C12H14N2 [P21] by ML-r2SCAN+rVV10 → electron band mass 3.5 m_0
SrCo3AgSbO9 [Pm] by ML-r2SCAN+U → electron band mass 6.5 m_0
La₃CrTe₆ [No. 58] by ML-DFT-r2SCAN → electron band mass 0.46 m_0
Sr4BiTaO8 [Cmmm] by ML-DFT-r2SCAN → electron band mass 0.69 m_0
K₂NaLiO₂ [No. 72] by ML-r2SCAN+rVV10 → electron band mass 0.44 m_0
C₈H₁₀ClNO₃ [No. 2] by ML-r2SCAN+rVV10 → electron band mass 6.1 m_0
YRhO3 [Pnma] by ML-DFT-r2SCAN → electron band mass 2.45 m_0
LiMg₂PuSe₆ [No. 14] by ML-DFT-r2SCAN → electron band mass 10.7 m_0
Ag₁₆Al₁₆GeSe₂₃S₈ [No. 3] by ML-HSE06 with spin–orbit coupling → electron band mass 0.32 m_0
Sc₄Cd₂Se₁₁S₃ [No. 8] by ML-r2SCAN+rVV10 → electron band mass 0.42 m_0
ErYAl₂O₆ [No. 26] by ML-DFT-r2SCAN → electron band mass 1.39 m_0
YAgSeS [No. 35] by ML-r2SCAN, without spin-orbit coupling, over all directions → electron band mass 0.38 m_0
ZnTiO₃ [No. 161] by ML-HSE06 with spin-orbit coupling where it matters, over all directions → electron band mass 2.69 m_0
KPdI₃·H₂O [No. 33] by ML-r2SCAN+rVV10 → electron band mass 0.77 m_0
BaLa₄Si₃O₁₃ [No. 11] by ML-DFT-r2SCAN → electron band mass 8.1 m_0
Rb3Na9Pa4Se16 [Cmmm] by ML-HSE06 with spin-orbit coupling where it matters, over all directions → electron band mass 9.9 m_0
Sr₆La₂Co₄O₁₅ [No. 13] by ML-r2SCAN+U → electron band mass 26.6 m_0
BaPuV₂O₈ [No. 173] by ML-DFT-r2SCAN → electron band mass 22.6 m_0
KNaTlFeO₄ [No. 2] by ML-r2SCAN+U → electron band mass 0.51 m_0
ZnGa₂SnP₄ [No. 121] by ML-DFT-r2SCAN → electron band mass 0.30 m_0
Rb3NaTiO4 [P21/c] by ML-DFT-r2SCAN → electron band mass 0.52 m_0
SrCeMnVO6 [Pmc21] by ML-r2SCAN+U → electron band mass 5.1 m_0
KP₂BiO₇ [No. 14] by ML-DFT-r2SCAN → electron band mass 1.95 m_0
Ba₂GeB₂SeF₁₀ [No. 1] by ML-r2SCAN+rVV10 → electron band mass 1.94 m_0